Estimated by a model fitted to DFT

ML-predicted r2SCAN+rVV10 run on Im-3m Ta(100) on I41/amd Sn(100) finished: work of separation = 3.2 J/m²
ML-predicted r2SCAN+rVV10 run on AgInS2 (101)/KrF2 (112) finished: work of separation = 1.1 J/m²